# Output of a DFT surrogate (not first-principles results)

[ML-r2SCAN+rVV10] Ag₂Cu₄GaInSe₈ in R3m: resistivity scaling figure of merit ρλ for the best axis = 20.3 ×10⁻¹⁶ Ω m²
[ML-r2SCAN+rVV10] MoWSe2S2 in P-3m1, at 300 K: κph with boundary scattering for 100 nm grains = 23.0 W/mK
[ML-r2SCAN shifted to the HSE06 gap] ZrCuBiS₄ in Imma: Δn at 589 nm = 0.33
[ML-r2SCAN+rVV10] InCaAgTe₃ in Cm, calculated at 300 K: κ-weighted median phonon relaxation time = 9.5 ps
[ML-DFT (r2SCAN)] Ag₉YCa₂ in R-3m: Debye temperature θD = 216 K
[ML-r2SCAN+rVV10] Fm-3m KH (100) deposited on P-3m1 Pr₂O₂S (0001): minimum interfacial distance = 2.53 Å
[ML-r2SCAN+rVV10] BCuP₂S₆ in R-3: valence-band hole effective mass within the ab plane = 1.35 m_0
[ML-DFT (r2SCAN)] Zr₃Zn₃P₆Pd₂Ru₂Rh₂ in I-4m2: universal elastic anisotropy (AU) = 0.241